Rough figures, taken from calculations and perturbed at random

approximate HSE06 run on baddeleyite (ZrO2), Cl on O's site finished: +1/0 level relative to the VBM = 4.51 eV
approximate HSE06 run on HfSiO4 [I41/amd], yttrium replacing a hafnium atom paired with a missing oxygen atom finished: thermodynamic charge transition level (-2/-3) from the valence band = 7.32 eV
approximate HSE06 run on monoclinic HfO2, S on O's site next to Sn on Hf's site (remark: the host may rearrange around S_O–Sn_Hf(+6); S_O–Sn_Hf(+6) may not be converged; a level of S_O–Sn_Hf may be missing) finished: transition level above valence band (+6/+4) = 0.56 eV
approximate HSE06 run on α-Al2O3, interstitial O next to the La_Al substitutional defect finished: ε(+1/0) referenced to the valence band edge = 1.62 eV
approximate HSE06 run on 4H-SiC [P63mc], one Ga atom in place of a host Si atom and Mg on the Si sublattice side by side finished: transition level above valence band (-1/-2) = 1.56 eV
approximate HSE06 run on rhombohedral LaAlO3, N substituting for O paired with Sr on the La site finished: ε(+3/+2) above the valence band maximum = 0.69 eV
approximate HSE06 run on wurtzite AlN, nearest-neighbour pair of the S-on-N substitution and the S-on-N substitution (remark: at or just beyond a band edge in HSE06) finished: -1/-2 ionization level above the VBM = 5.91 eV
approximate HSE06 run on hexagonal GaN, nearest-neighbor pair of a vacancy on the Ga site and a Mn_Ga substitution finished: location of ε(-1/-2) above the valence band edge = 1.97 eV
approximate HSE06 run on beta-Ga2O3 [C2/m], Mo atom occupying a Ga site finished: +1/0 charge-state transition energy above the VBM = 2.93 eV
approximate HSE06 run on MgO [Fm-3m], empty Mg lattice site adjacent to Ga at a site normally held by Mg finished: E(+1/0) − E_VBM = 0.23 eV
approximate HSE06 run on β-Si3N4, P on Si's site next to P on Si's site (remark: some electrons of P_Si–P_Si(-4) may be the host's own; P_Si–P_Si(-4) may not be converged) finished: location of ε(-2/-4) above the valence band edge = 5.9 eV
approximate HSE06 run on h-BN, B substituting for N next to N substituting for B finished: transition level above valence band (+1/0) = 0.58 eV